Crystal, Space group, System, Theory, Ionization energy [eV]
AlBr2 (aluminum bromide), "C2/m, no. 12", "(001) face, from the bulk band edges", ML-DFT-HSE06, 6.49
MgSe (magnesium selenide), "P6_422, no. 181", "(10-12) face, from the bulk band edges", ML-r2SCAN+rVV10, 6.10